| compound | theory | interface energy [J/m²] |
|---|---|---|
| O-terminated diamond (111) covered by Rh | ML-DFT-r2SCAN | -0.21 |